These calculated values have been blurred a little, so none is exact

{"compound": "monoclinic HfO2", "space_group": "P21/c", "system": "Zr on Hf's site next to interstitial F", "method": "approximate HSE06 hybrid DFT", "remark": "the host may rearrange around Zr_Hf–F_i(0); Zr_Hf–F_i can rearrange into a lower defect; the host may rearrange around F_i(0); F_i can rearrange into a lower defect", "association energy (energy released on pairing) for Zr_Hf× + F_i× ⇌ (Zr_Hf–F_i)× [eV]": 0.21}
{"compound": "monoclinic zirconium oxide", "space_group": "P2_1/c, monoclinic", "system": "Mg_Zr–La_Zr pair", "method": "approximate HSE06 hybrid DFT", "remark": "the host may rearrange around La_Zr–Mg_Zr(0)", "association energy (energy released on pairing) for neutral pair from neutral constituents [eV]": 1.11}